A fitted model's guesses.

RbLaO$_{2}$(10$\bar{1}$4)/yttrium scandate (100) interface by ML-r2SCAN+rVV10 with HSE06 band edges → valence-band offset (film minus the substrate) 0.71 eV
sodium tantalum rhenium antimonide NaTa$_{4}$Re$_{2}$Sb$_{4}$ (#123) by ML-r2SCAN+rVV10 → predicted energy gap 0.00 eV
β-Al1.25In0.5Ga0.25O3/β-Al0.25In0.25Ga1.5O3 on β-Sc2O3(010) by an ML model of a dielectric-dependent hybrid+SOC (remark: this method failed a lab check) → conduction-band offset (second layer minus the first layer) -0.41 eV
Sc$_{8}$GeP$_{2}$CSe$_{4}$ (#11) by ML-DFT-r2SCAN → incompressibility 94 GPa